Machine-learning estimates, not calculations

## P21/c LaTaO4(100)/Fm-3m KF(100) stack
estimated r²SCAN+rVV10 results
work of separation: 0.84 J/m²

## F-43m AlSb(110)/Pnma CaTiO3(100) stack
estimated r²SCAN+rVV10 results
work of separation: 0.91 J/m²

## P63/mcm Hf5Ge3(10-10)/I4/mmm TaNi2(001) stack
estimated r²SCAN+rVV10 results
work of separation: 4.63 J/m²

## Fd-3m LiGa(110) on P63/mmc Zr(0001)
estimated r²SCAN+rVV10 results
work of separation: 2.47 J/m²

## R-3m Bi2Se3(0001)/P212121 BaSiO3(001) stack
estimated r²SCAN+rVV10 results
work of separation: 0.28 J/m²

## Fm-3m Rh2P(110)/Fm-3m ScB12(100) stack
estimated r²SCAN+rVV10 results
work of separation: 3.04 J/m²

## I4/mcm Zr2Si(001)/P21/m TaS3(10-2) stack
estimated r²SCAN+rVV10 results
work of separation: 3.07 J/m²

## Sc(0001)–zircon-structured ZrSiO4(100) interface
estimated r²SCAN+rVV10 results
remark: this method failed a lab check: a work of adhesion's change between two substrates
work of separation: 2 J/m²

## P63/mmc Ru(0001)/P63/mmc MoSe2(0001) stack
estimated r²SCAN+rVV10 results
remark: this method failed a lab check: work of separation
work of separation: 1.49 J/m²

## Pm-3n V3Ge(100)/F-43m ScAuSn(100) stack
estimated r²SCAN+rVV10 results
remark: this method failed a lab check: work of separation
work of separation: 2.92 J/m²

## P4/mmm MnPt(110)/Pnma FeB(110) stack
estimated r²SCAN+rVV10 results
work of separation: 3.47 J/m²

## Pm-3m ScRh3(111)/Pm-3m PaIr3(111) stack
estimated r²SCAN+rVV10 results
work of separation: 5.19 J/m²

## Ca(111) on B-ended TaB2(0001) (aluminium diboride structure)
estimated r²SCAN+rVV10 results
remark: this method has passed no lab check, and failed one on pairs that react
work of separation: 2.96 J/m²

## Pm-3m MgAg(100) on P63/mmc Tm(10-11)
estimated r²SCAN+rVV10 results
work of separation: 2.54 J/m²

## Fd-3m Bi2Ir2O7(111)/P-3m1 Ni2In3(0001) stack
estimated r²SCAN+rVV10 results
work of separation: 1.61 J/m²

## Sr(111)–caesium chloride-structured RuSi(110) interface
estimated r²SCAN+rVV10 results
remark: this method has passed no lab check, and failed one on pairs that react
work of separation: 1.92 J/m²

## Cmcm Hf3AlN(021)/Pm-3m VTc(110) stack
estimated r²SCAN+rVV10 results
work of separation: 4.59 J/m²

## P63/mmc V2AlC(0001)/I4/mmm NbPd3(112) stack
estimated r²SCAN+rVV10 results
work of separation: 5.29 J/m²

## P21212 Pd7Se4(100)/Cmcm ScGe(111) stack
estimated r²SCAN+rVV10 results
work of separation: 2.36 J/m²

## C2/m NbSb2(20-1) on I41/amd ZrSiO4(100)
estimated r²SCAN+rVV10 results
remark: this method failed a lab check: work of separation
work of separation: 0.54 J/m²

## I4/mmm In(101)/R-3 Mo3Te4(10-11) stack
estimated r²SCAN+rVV10 results
work of separation: 0.89 J/m²

## R-3m Sb(0001) on P63/mmc Zr3Al3C5(0001)
estimated r²SCAN+rVV10 results
work of separation: 1.27 J/m²

## P42/mnm TaO2(100)/Pm-3n Nb3Ge(110) stack
estimated r²SCAN+rVV10 results
work of separation: 2.3 J/m²

## I4/mmm Ba2ZrO4(110)/I-42d CuBS2(101) stack
estimated r²SCAN+rVV10 results
work of separation: 1.06 J/m²